# Output of a DFT surrogate

Calculations on monoclinic C10H4O2Bi2 [No. 14] with ML-r2SCAN+rVV10 yield a bulk over shear modulus of 1.90.
With ML-r2SCAN, we obtain for cubic ZrNi4Ir [No. 216] a bulk over shear modulus of 2.01.
With ML-r2SCAN, we obtain for BiSc8Te4 [I4/m] a bulk over shear modulus of 2.28.
With ML-r2SCAN, we obtain for tetragonal ScPt5Sn4 [No. 123] a bulk over shear modulus of 5.07.
With ML-r2SCAN, we obtain for Ba4Co4Mo2O13 [P-3m1] a bulk over shear modulus of 2.29.
Calculations on rhombohedral Ca2CoGa [No. 160] with ML-r2SCAN+rVV10 yield a bulk over shear modulus of 2.58.
Calculations on triclinic Al3Ga3Co2NiTe12 [No. 2] with ML-r2SCAN+rVV10 yield a bulk over shear modulus of 1.65.
Calculations on MgPtCuGa [F-43m] with ML-r2SCAN yield a bulk over shear modulus of 4.06.
With ML-r2SCAN+U+rVV10, we obtain for PbGa2Br8 [C2/c] a bulk over shear modulus of 2.13.
With ML-r2SCAN, we obtain for monoclinic LiSn4Ge2As8P5 [No. 9] a bulk over shear modulus of 1.50.
Calculations on orthorhombic MgCoBO4 [No. 62] with ML-r2SCAN yield a bulk over shear modulus of 1.58.
With ML-r2SCAN+rVV10, we obtain for tetragonal Ba5OTe4 [No. 79] a bulk over shear modulus of 1.80.
Calculations on La3Ir5 [Cmcm] with ML-r2SCAN yield a bulk over shear modulus of 3.92.
With ML-r2SCAN, we obtain for orthorhombic K2Na2VMo3O12 [No. 69] a bulk over shear modulus of 1.57.
Calculations on NaPd2In4 [P4/mmm] with ML-r2SCAN yield a bulk over shear modulus of 2.55.
With ML-r2SCAN, we obtain for HfScCu4 [F-43m] a bulk over shear modulus of 2.24.
Calculations on rhombohedral Cu5Hf2 [No. 166] with ML-r2SCAN yield a bulk over shear modulus of 3.16.
Calculations on tetragonal La4Mg3AlO6 [No. 115] with ML-r2SCAN+rVV10 yield a bulk over shear modulus of 1.78.
With ML-r2SCAN, we obtain for orthorhombic Ca2LaLuCu2PN [No. 44] a bulk over shear modulus of 1.86.
With ML-r2SCAN, we obtain for IrPtGe2 [Pmn21] a bulk over shear modulus of 2.10.
With ML-r2SCAN, we obtain for Bi8InV2 [C2/m] a bulk over shear modulus of 2.65.
With ML-r2SCAN, we obtain for monoclinic Co2N [No. 7] a bulk over shear modulus of 2.31.
Calculations on orthorhombic Mg10Mn3O16 [No. 47] with ML-r2SCAN+U yield a bulk over shear modulus of 1.45.
With ML-r2SCAN, we obtain for orthorhombic SnSCN [No. 67] a bulk over shear modulus of 1.65.
Calculations on C6H2O2F4 [P21/c] with ML-r2SCAN+rVV10 yield a bulk over shear modulus of 2.33.
Calculations on orthorhombic Y5Ni4 [No. 62] with ML-r2SCAN yield a bulk over shear modulus of 3.66.
With ML-r2SCAN, we obtain for tetragonal Ti3V2Ge6 [No. 81] a bulk over shear modulus of 1.42.
With ML-r2SCAN, we obtain for tetragonal Ba3Pd8C2N4 [No. 123] a bulk over shear modulus of 2.96.
With ML-r2SCAN+rVV10, we obtain for tetragonal Sc4AsS3 [No. 139] a bulk over shear modulus of 1.60.
With ML-r2SCAN, we obtain for tetragonal Ca2Zn7Al [No. 115] a bulk over shear modulus of 2.58.
With ML-r2SCAN, we obtain for trigonal Ba3MnBiPRu2O13 [No. 164] a bulk over shear modulus of 2.35.
With ML-r2SCAN, we obtain for tetragonal Ca2CoNiN [No. 123] a bulk over shear modulus of 1.78.